CdV gate on hafnium oxide, with 7 O/nm² at the interface by ML-r2SCAN (remark: a learned potential made the glass) => unrelaxed W_sep 2.65 J m-2
Fe3Mo gate on zirconia by ML-r2SCAN (remark: a learned potential made the glass) => unrelaxed W_sep 2.58 J m-2